{"formula": "Pd6CuSn(100) surface", "sg": "P4/mmm", "xc": "ML-r²SCAN", "surface energy [J/m2]": 1.50}